Task: estimate the ML-hybrid DFT (HSE06) result for Ca2ScCd2In3Se10 (Pnma).
Answer: predicted bandgap energy 1.84 eV

Task: estimate the ML-DFT (r2SCAN) result for AgHSe4 (P2/c).
Answer: electron effective mass m* 0.44 m_0

Task: estimate the ML-hybrid DFT (HSE06) result for triclinic Co₅NiS₈ (P1).
Answer: predicted bandgap energy 0.00 eV

Task: estimate the ML-DFT (r2SCAN) result for V(Mo)⁰ in monoclinic MoZnO₄ (Mo-rich chemical potentials).
Answer: defect formation enthalpy ΔHf 12.78 eV